# Machine-learning estimates for real and hypothetical materials (not simulated directly)

Cs2HfO3 (Cmcm); ML-HSE; estimated band gap including spin-orbit coupling 5.3 eV